Compound; Space group; System; Method; Remark; Result
amorphous bismuth tantalum oxide (Ta/(Bi+Ta) = 0.26); -; -; ML-r²SCAN+rVV10; a learned potential made the glass; ΔE_f -1.91 eV/atom
orthorhombic K₂Ag₂GeS₄; Fddd; temperature: 300 K; ML-r²SCAN+rVV10; -; phonon thermal conductivity of the isotopically pure crystal 0.50 W/(m·K)
ZnGeO3; R3c; (10-17) surface; ML-r2SCAN; -; E_surf 1.31 J m⁻²
R-3m YOF(01-12) on P63/mmc MoTe2(0001); -; -; ML-r²SCAN+rVV10; this method failed a lab check; W_sep 0.33 J m⁻²
tetragonal Na₉SmSe₆; I4/m; neutral missing Na atom, sodium-rich environment; ML-r²SCAN+rVV10; -; E_form 2.68 eV
CuAu(101) coating on Sr-terminated SrHfO₃(101); -; -; ML-r²SCAN+rVV10; this method failed a lab check; W_sep 0.97 J m⁻²
amorphous Se89Ti11 oxide; -; -; an ML model of a learned potential; -; mass density 3.77 g/cm³
RaHf(AsO4)2; C2/m; -; ML-r2SCAN; without LO-TO splitting; maximum zone-center phonon frequency (no LO-TO splitting) 958 cm^-1
Sr4GaSn; C2/c; -; ML-r2SCAN; -; shear modulus 13.1 GPa
Y4MgHgS8; P42/mcm; -; ML-r2SCAN; -; bulk modulus B 71 GPa
CuAl2 on Ge(001); -; -; ML-r²SCAN with HSE06 band edges; this method failed a lab check; n-type barrier height 0.57 eV
C9H12O5; P21; (10-1) surface; ML-r²SCAN+rVV10; -; E_surf 0.15 J m⁻²
hexagonal SrZnTe; P6₃/mmc; -; ML-r2SCAN; -; shear modulus 24.9 GPa
amorphous SiTaON (22.5 at.% Si, 11.1 at.% Ta, 53.8 at.% O and 12.6 at.% N); -; -; ML-HSE06; a learned potential made the glass; estimated E_gap (incl. tail states) 3.61 eV
orthorhombic ScPtO; Pnma; neutral missing Pt atom, platinum-rich environment; ML-PBEsol; -; E_form 0.56 eV
triclinic LiAg₅Pd₂F₁₁; P1̄; -; ML-r2SCAN; -; effective mass of holes 6.7 mₑ
monoclinic DyZr₃N₂; P2/m; (111) slab; ML-r2SCAN; -; WF 3.35 eV
tetragonal La₅BiTe₄; I4/mmm; -; ML-r²SCAN+rVV10; -; bulk modulus B 59 GPa
interface of AlGaN (Al content 43.75%) with In₀.₀₆₂₅Al₀.₃₁₂₅Ga₀.₆₂₅N on AlN(0001); -; -; ML-HSE06+SOC; this method failed a lab check; valence band offset of Al₀.₄₃₇₅Ga₀.₅₆₂₅N with respect to In₀.₀₆₂₅Al₀.₃₁₂₅Ga₀.₆₂₅N -0.28 eV
amorphous Ge–As–Te (33 at.% Ge, 6 at.% As and 61 at.% Te); -; -; ML-r²SCAN+rVV10; a learned potential made the glass; mass density 5.39 g/cm³
rhombohedral Y₃SiS₂; R3; -; ML-r2SCAN; -; estimated band gap E_g 0.00 eV
rhombohedral Hf₂Ti₃Sn₂O₁₄; R3; -; ML-r2SCAN; -; ε_∞ (r2SCAN) 5.10
monoclinic Sr₄Fe₂AsN₃; Cm; -; ML-r²SCAN and HSE06; -; low-frequency dielectric constant 15.2
interface of In₀.₂₅Al₀.₇₅As₀.₃₁₂₅P₀.₆₈₇₅ with InAlP (In content 56.25%) on In₀.₄₃₇₅Al₀.₅₆₂₅As₀.₇₅P₀.₂₅(110); -; -; ML-HSE06+SOC; this method failed a lab check; conduction band offset of In₀.₅₆₂₅Al₀.₄₃₇₅P with respect to In₀.₂₅Al₀.₇₅As₀.₃₁₂₅P₀.₆₈₇₅ 0.10 eV
orthorhombic Li₂Pt₅Rh; Pbam; -; ML-r2SCAN; -; shear modulus 83 GPa
tetragonal MgZr₂CGa; I4/mcm; -; ML-r2SCAN; -; bulk modulus B 120 GPa
ScP on SiGe(001); -; -; ML-r2SCAN; -; specific interfacial energy 1.14 J m⁻²
monoclinic BaNa₆Br₄Cl₄; C2/c; -; ML-r2SCAN; -; bulk modulus B 22.0 GPa
In0.3125Al0.6875As0.875Sb0.125/In0.4375Al0.5625As on GaAs(110); -; -; ML-HSE06+SOC; this method failed a lab check; valence band offset of In₀.₃₁₂₅Al₀.₆₈₇₅As₀.₈₇₅Sb₀.₁₂₅ with respect to In₀.₄₃₇₅Al₀.₅₆₂₅As 0.18 eV
monoclinic Sr₂Rh₃Sb₂; C2/m; -; ML-r2SCAN; -; shear modulus 31.6 GPa
orthorhombic Hf₂VGa; Cmcm; (021) slab; ML-PBEsol; -; WF 3.87 eV
orthorhombic FeIr₂; Immm; (001) slab; an ML model of the study of adsorption in HSE06+D4 (starting from r²SCAN's structures); -; adsorption energy ΔE_H calculated with HSE06+D4 -0.75 eV